# Neural-network predictions for real and hypothetical materials (not first-principles results)

[ML-HSE06] AgScSe2 [P-3m1, no. 164], substitutional Zn impurity at the Sc site (Zn_Sc) (remark: further charges may be stable): charge-state transition level (0/1−) referenced to the VBM = 0.00 eV
[ML-DD-RSH-CAM] Li16O7 [Fm-3m, no. 225], substitutional Nb impurity at the Li site (Nb_Li) (remark: further charges may be stable): charge-state transition level (0/1−) referenced to the VBM = 5.45 eV
[ML-r²SCAN with HSE06 band edges] BaGa2Ge2O8 [P2_1/c, no. 14], substitutional Al impurity at the Ge site (Al_Ge) (remark: further charges may be stable): charge-state transition level (0/1−) referenced to the VBM = 2.02 eV
[ML-DD-RSH-CAM] ScHf(CN2)2N [C2, no. 5], N-on-C antisite (N_C) (remark: further charges may be stable): charge-state transition level (0/1−) referenced to the VBM = 2.70 eV
[ML-r²SCAN with HSE06 band edges] InAl2P3 [Cc, no. 9], substitutional Si impurity at the Al site (Si_Al) (remark: further charges may be stable): charge-state transition level (0/1−) referenced to the VBM = 2.37 eV
[ML-HSE06] Ba2GeSb4S10 [P42/mbc], In on Ge's site (remark: further charges may be stable): charge-state transition level (0/1−) referenced to the VBM = 0.10 eV
[ML-r²SCAN+rVV10 with HSE06 band edges] Rb2Tl2Sb4Te5S6 [P-1, no. 2], substitutional Pb impurity at the Tl site (Pb_Tl) (remark: further charges may be stable): charge-state transition level (0/1−) referenced to the VBM = 1.04 eV
[ML-HSE06] CuZnGaSe3 [Cm, no. 8], substitutional Mg impurity at the Ga site (Mg_Ga) (remark: further charges may be stable): charge-state transition level (0/1−) referenced to the VBM = 0.07 eV
[ML-r²SCAN with HSE06 band edges] GdOF [R-3m, no. 166], O self-interstitial (O_i) (remark: further charges may be stable): charge-state transition level (0/1−) referenced to the VBM = 2.24 eV
[ML-DD-RSH-CAM] BPS4 [I222], Be on B's site (remark: further charges may be stable): charge-state transition level (0/1−) referenced to the VBM = 1.08 eV
[ML-HSE06] La2ZnPtO6 [P21/c], Li on Zn's site (remark: further charges may be stable): charge-state transition level (0/1−) referenced to the VBM = 0.28 eV
[ML-HSE06] Hf2N2S [Immm, no. 71], substitutional Nb impurity at the Hf site (Nb_Hf) (remark: further charges may be stable): charge-state transition level (0/1−) referenced to the VBM = 2.52 eV